| Compound | Symmetry | Case | Method | Remark | Formation energy with Fermi level at valence band top (charge -1) [eV] |
|---|---|---|---|---|---|
| Hf3SiO8 | I-42m | Fe on Hf's site, in the growth that favours it most | ML-r2SCAN with HSE06 band edges | further charges may be stable | 3.54 |
| TlLiTe | Pnma | Li vacancy, in the growth that favours it most | ML-r2SCAN+rVV10 with HSE06 band edges | further charges may be stable | 0.79 |
| BiGaIr2Se6 | P21/m | La on Bi's site, in the growth that favours it most | ML-r2SCAN with HSE06 band edges | further charges may be stable | 1.96 |
| O₇Si₂Tb₂ | P2₁/m | Si self-interstitial, in the growth that favours it most | ML-r2SCAN with HSE06 band edges | further charges may be stable | 10.43 |
| Au₂Na₂SSe | Amm2 | substitutional Ca impurity at the Na site, in the growth that favours it most | ML-r2SCAN with HSE06 band edges | further charges may be stable | 4.07 |
| GaO₁₅Sc₄V₃ | C2/m | substitutional Br impurity at the O site, in the growth that favours it most | ML-r2SCAN with HSE06 band edges | further charges may be stable | 6.73 |
| BInO₃ | R3̄c | substitutional Cl impurity at the O site, in the growth that favours it most | ML-r2SCAN with HSE06 band edges | further charges may be stable | 8.89 |
| CaO | Fm3̄m | O self-interstitial, in the growth that favours it most | ML-r2SCAN with HSE06 band edges | further charges may be stable | 5.93 |
| Cu₂GeH₄MgRaS₇ | P1̄ | missing Cu atom, in the growth that favours it most | ML-r2SCAN with HSE06 band edges | further charges may be stable | 1.62 |
| GaNbO₄ | Pnc2 | Nb antisite on the Ga site, in the growth that favours it most | ML-r2SCAN with HSE06 band edges | further charges may be stable | 5.86 |
| AlAsSeZn | R3m | interstitial H, in the growth that favours it most | ML-r2SCAN with HSE06 band edges | further charges may be stable | 3.34 |
| ordered W₀.₅Mo₀.₅S₂ | P6̄m2 | substitutional Nb impurity at the Mo site, in the growth that favours it most | ML-r2SCAN+rVV10 with HSE06 band edges | further charges may be stable | 0.34 |